Surrogate-model predictions.

With ML-r²SCAN+rVV10 with HSE06 band edges, we obtain for Cl on S's site in Ag2SnSe2S in Cmc21 (in the growth that favours it most) (remark: further charges may be stable) a formation energy with Fermi level in mid gap of 0.75 eV. Calculations on Ba2ScPaS6 in P21/c, No. 14 with ML-r²SCAN and r²SCAN+rVV10 yield an electronic permittivity of 6.33. Calculations on the (100) face of Zn5PtP12O36 in C2/m, No. 12 with ML-r²SCAN yield an ionization potential of 6.32 eV. With ML-r²SCAN with HSE06's shift, we obtain for amorphous Ge24As17Sb12Se47 (at.%) (remark: a learned potential made the glass; this method failed a lab check) a predicted Tauc gap of 1.09 eV. Calculations on RuP2(001) on a BaMoO4(101) substrate with ML-r²SCAN+rVV10 with HSE06 band edges yield a valence offset (film less substrate) of 3.81 eV. Calculations on BaAgB3S6 in Cc, No. 9 with ML-r²SCAN and r²SCAN+rVV10 yield an electronic permittivity of 4.51. Calculations on Ba10Na4BeSn9O24 in Imm2, No. 44 with ML-r²SCAN yield a predicted band gap of 1.40 eV. With ML-r²SCAN+rVV10, we obtain for C13H9Cl2N5O2S in P-1, No. 2 a mean electron effective mass of 7.5 electron masses. Calculations on Ca2TiSnO6 in Fm-3m, No. 225 with ML-r²SCAN yield a mean electron effective mass of 2.05 electron masses. With ML-r²SCAN+rVV10, we obtain for Hg9O2F14 in P-3, No. 147 a hole mass of 5.6 m_e. Calculations on migration of the Li vacancy in Li8AsNb7O24 in R3, No. 146 (ion charge: 1, path: the easiest) with ML-HSE06 on a learned potential's paths yield a migration barrier of 1.20 eV. With ML-HSE06, we obtain for Sr6YTe4AuSe4 in Ima2 an electronic permittivity of 6.05.